Estimated by a model fitted to DFT

## ZrSiO4 (110) on MnF2 (101)
ML-estimated r2SCAN+rVV10 results
work of separation: 1.28 J/m^2

## Fm-3m ScS(100) on P4/mmm PdHg(110)
ML-estimated r2SCAN+rVV10 results
work of separation: 1.36 J/m^2

## Ir4Si5 (001) on MoP2 (010)
ML-estimated r2SCAN+rVV10 results
work of separation: 2.3 J/m^2

## Fm-3m Ba2MgWO6(100) on I-4 Cu2ZnSnSe4(100)
ML-estimated r2SCAN+rVV10 results
work of separation: 0.59 J/m^2

## Lu (0001) on Ge4As2Te7 (0001)
ML-estimated r2SCAN+rVV10 results
remark: this method failed a lab check: work of separation
work of separation: 1.96 J/m^2

## C2/m Ni3Sn4(001) on P-6m2 ZrTe(10-10)
ML-estimated r2SCAN+rVV10 results
work of separation: 0.91 J/m^2

## TiRu (100) on Nb3Si2 (111)
ML-estimated r2SCAN+rVV10 results
work of separation: 4.63 J/m^2

## Fm-3m TiC(100) on Pmna PdP2O6(010)
ML-estimated r2SCAN+rVV10 results
remark: this method failed a lab check: work of separation
work of separation: 0.97 J/m^2

## ZrGe2 (001) on CoSi2 (111)
ML-estimated r2SCAN+rVV10 results
work of separation: 2.27 J/m^2

## film of Ca (111) on Zr-terminated CaZrO3 (010) (orthorhombic perovskite structure)
ML-estimated r2SCAN+rVV10 results
remark: this method failed a lab check: a work of adhesion's change between two substrates
work of separation: 1.38 J/m^2

## SrRuO3 (010) on NbIr (110)
ML-estimated r2SCAN+rVV10 results
work of separation: 4.83 J/m^2

## Pm-3m YbHg(110) on P63/mmc Ru(10-10)
ML-estimated r2SCAN+rVV10 results
work of separation: 3.22 J/m^2

## TaNi3 (100) on LaMg3 (111)
ML-estimated r2SCAN+rVV10 results
work of separation: 3.05 J/m^2

## LaRu2 (111) on CoPt (101)
ML-estimated r2SCAN+rVV10 results
work of separation: 3.38 J/m^2

## Ir2Si (001) on ZnGeP2 (110)
ML-estimated r2SCAN+rVV10 results
remark: this method failed a lab check: work of separation
work of separation: 2.83 J/m^2

## Ti5Si3 (10-10) on NaBr (110)
ML-estimated r2SCAN+rVV10 results
remark: this method failed a lab check: work of separation
work of separation: 0.86 J/m^2

## cubic La (110) on TaMoN (001)
ML-estimated r2SCAN+rVV10 results
work of separation: 2.02 J/m^2

## Pm-3n W(110) on P42/mnm FeGa3(101)
ML-estimated r2SCAN+rVV10 results
remark: this method failed a lab check: work of separation
work of separation: 4.36 J/m^2

## TaIr3 (110) on AlAs (110)
ML-estimated r2SCAN+rVV10 results
remark: this method failed a lab check: work of separation
work of separation: 3.68 J/m^2

## LaZn (110) on Nb2C (011)
ML-estimated r2SCAN+rVV10 results
work of separation: 2.45 J/m^2

## InBi (102) on Yb (110)
ML-estimated r2SCAN+rVV10 results
work of separation: 1.9 J/m^2

## Cmcm Pd3Te2(010) on P4/nmm LaOF(001)
ML-estimated r2SCAN+rVV10 results
remark: this method failed a lab check: work of separation
work of separation: 0.6 J/m^2

## hexagonal Co (0001) on LaSeF (10-12)
ML-estimated r2SCAN+rVV10 results
remark: this method failed a lab check: work of separation
work of separation: 1.77 J/m^2

## V3Sn (111) on BAs (111)A
ML-estimated r2SCAN+rVV10 results
remark: this method failed a lab check: work of separation
work of separation: 3.73 J/m^2

## C2/m HgCdO2(100) on Pnnm RuSb2(101)
ML-estimated r2SCAN+rVV10 results
work of separation: 1.41 J/m^2

## YGe (111) on TiAl (001)
ML-estimated r2SCAN+rVV10 results
work of separation: 3.38 J/m^2

## CoGe (110) on CoPt (101)
ML-estimated r2SCAN+rVV10 results
work of separation: 3.22 J/m^2

## ZrGe2 (001) on Cu (100)
ML-estimated r2SCAN+rVV10 results
work of separation: 2.59 J/m^2

## SmRh (111) on GaPO4 (0001)
ML-estimated r2SCAN+rVV10 results
remark: this method failed a lab check: work of separation
work of separation: 3.25 J/m^2

## Ta4N5 (001) on Fe (111)
ML-estimated r2SCAN+rVV10 results
work of separation: 2.9 J/m^2

## Pt6Si5 (001) on MgAg (110)
ML-estimated r2SCAN+rVV10 results
work of separation: 2.66 J/m^2

## TiSe (10-10) on LaSn3 (100)
ML-estimated r2SCAN+rVV10 results
work of separation: 1.05 J/m^2